Q: What does ML-r2SCAN give for Y$_2$Pd$_6$GeB (No. 166)?
A: The interband ε2 (1.5 eV) is 17.8.

Task: estimate the ML-r2SCAN with spin–orbit coupling result for Hf$_2$MoO$_7$ (No. 160).
Answer: r2SCAN gap with the coupling 2.94 eV

Task: estimate the ML-r2SCAN result for BaTeFeAs$_2$ (No. 8).
Answer: density 5.80 g/cm³

Task: estimate the ML-r2SCAN result for La$_{12}$Ti$_7$NbPt$_8$ (No. 11).
Answer: rms Fermi velocity 1.85 ×10⁵ m/s